RhRu/a-ZrO₂ interface by ML-r²SCAN (remark: a learned potential made the glass; this method failed a lab check) => EWF 4.58 eV
Mo₃Ir/a-HfSiO₄ interface by ML-r²SCAN (remark: a learned potential made the glass; this method failed a lab check) => EWF 4.27 eV
crystalline Ru/a-HfSiO₄ interface, interfacial oxygen 7 nm⁻² by ML-r²SCAN (remark: a learned potential made the glass; this method failed a lab check) => EWF 5.90 eV
Zr₃Os/a-ZrO₂ interface, interfacial oxygen 2 nm⁻² by ML-r²SCAN (remark: a learned potential made the glass; this method failed a lab check) => EWF 3.62 eV
RuMo/a-SiO₂ interface by ML-r²SCAN (remark: a learned potential made the glass; this method failed a lab check) => EWF 4.12 eV
RhCa/a-HfO₂ interface by ML-r²SCAN (remark: a learned potential made the glass; this method failed a lab check) => EWF 3.36 eV
crystalline HfTaC₂/a-HfO₂ interface by ML-r²SCAN (remark: a learned potential made the glass; this method failed a lab check) => EWF 3.87 eV
W3Si on amorphous SiO2 by ML-r²SCAN (remark: a learned potential made the glass; this method failed a lab check) => EWF 4.32 eV
CaIr/a-Al₂O₃ interface, interfacial oxygen 7 nm⁻² by ML-r²SCAN (remark: a learned potential made the glass; this method failed a lab check) => EWF 3.62 eV
La₃V/a-ZrO₂ interface by ML-r²SCAN (remark: a learned potential made the glass; this method failed a lab check) => EWF 3.58 eV
crystalline Cd₃TlN₄/a-Al₂O₃ interface, interfacial oxygen 4.5 nm⁻² by ML-r²SCAN (remark: a learned potential made the glass; this method failed a lab check) => EWF 4.84 eV
Pd₃W/a-Al₂O₃ interface by ML-r²SCAN (remark: a learned potential made the glass; this method failed a lab check) => EWF 4.67 eV
crystalline TaV/a-HfSiO₄ interface by ML-r²SCAN (remark: a learned potential made the glass; this method failed a lab check) => EWF 4.14 eV
AgW/a-HfO₂ interface by ML-r²SCAN (remark: a learned potential made the glass; this method failed a lab check) => EWF 3.86 eV
crystalline Ti₃Au/a-ZrO₂ interface by ML-r²SCAN (remark: a learned potential made the glass; this method failed a lab check) => EWF 3.69 eV
crystalline Tc/a-HfSiO₄ interface, interfacial oxygen 2 nm⁻² by ML-r²SCAN (remark: a learned potential made the glass; this method failed a lab check) => EWF 4.67 eV
BaY/a-HfO₂ interface by ML-r²SCAN (remark: a learned potential made the glass; this method failed a lab check) => EWF 3.23 eV
Re₃Cr/a-Al₂O₃ interface by ML-r²SCAN (remark: a learned potential made the glass; this method failed a lab check) => EWF 4.22 eV
crystalline MoNi/a-ZrO₂ interface by ML-r²SCAN (remark: a learned potential made the glass; this method failed a lab check) => EWF 4.11 eV
Bi₃W/a-ZrO₂ interface by ML-r²SCAN (remark: a learned potential made the glass; this method failed a lab check) => EWF 4.34 eV
MgAl/a-HfO₂ interface by ML-r²SCAN (remark: a learned potential made the glass; this method failed a lab check) => EWF 3.30 eV
Ba₃Hf/a-ZrO₂ interface, interfacial oxygen 7 nm⁻² by ML-r²SCAN (remark: a learned potential made the glass; this method failed a lab check) => EWF 3.48 eV
PtV/a-Al₂O₃ interface by ML-r²SCAN (remark: a learned potential made the glass; this method failed a lab check) => EWF 4.53 eV
CdW/a-Al₂O₃ interface by ML-r²SCAN (remark: a learned potential made the glass; this method failed a lab check) => EWF 3.93 eV